Estimates, from a fitted model

Table. ML-estimated characteristic Debye temperature [kelvins].
monoclinic PbPS2.7Se0.3 (P21/c, #14): 190
trigonal Pt0.5Te2Au0.5 (P-3m1, #164): 190
Co1.5Ni4.5W6C: 390
La2Ce6In24Co3Pt2: 210
CaP2Pt: 320
CoCl (cobalt(I) chloride): 220
Fe0.8Pd0.2: 380
LaFePO0.9F0.1: 360